ML estimates for possibly hypothetical materials

[ML-r2SCAN+U and HSE06] Sc3W2HfO9 in C2: maximum shear piezoelectric charge constant = 5.0 pC/N
[ML-r2SCAN shifted to the HSE06 gap+SOC] ordered Cs0.5Rb0.5I in P4/mmm: Abbe coefficient = 25.6
[ML-r2SCAN+rVV10] PdTe(0001) [P63/mmc]/ZrSiO4(110) [I41/amd] junction: shortest distance across the interface = 2.33 Å
[ML-r2SCAN] NaY2Ni9S15 in P-3m1: current spin polarisation P = 76 %
[ML-r2SCAN+rVV10] C8H16Br2O4U in P-1: E_form (SOC) = -0.59 eV/atom
[ML-r2SCAN] Gd2MnZn3 in P63/mmc: interband part of Im ε(ω) at a photon energy of 5 eV = 7.22
[ML-r2SCAN] MgAs4In5 in P4/mmm: lowest bulk plasmon energy = 13.1 eV
[ML-r2SCAN] NFeRuGe in F-43m: μ_0M_s = 0.001 T
[ML-r2SCAN] Ti2NiC in P63/mmc: largest phonon band gap = 163 1/cm
[ML-PBEsol+U] BaNi2(VO4)2 in R-3: electronic polarisability = 21.5 Å³ per formula unit
[ML-r2SCAN] Ti3Mn12Sn in P4/mmm: width of the hyperbolic region = 0.000 eV
[ML-r2SCAN] LaScSi in P4/nmm: interband part of Im ε(ω) at a photon energy of 0.75 eV = 18.8
[ML-r2SCAN] Ta18Co8C6Se9N4 in R-3: interband part of Im ε(ω) at a photon energy of 1.25 eV = 25.5
[ML-r2SCAN] CaMnRuAs2 in I-4m2: shear sound velocity = 2.14 km s⁻¹
[ML-r2SCAN+U+rVV10 shifted to the HSE06 gap] Li2KMnCl6 in P-1: α at 589 nm (direct transitions only) = 0.1 per μm
[ML-HSE06] Cd2SnSe4 in I-42m: mean atomic volume = 30.1 Å3/atom